Learned estimates of DFT results (not first-principles results):

- Tl2ScO4 [Imma], (110) surface: an ML model of the study of adsorption in HSE06 (starting from r2SCAN's structures) HSE06 ΔE_ads(S) 0.36 eV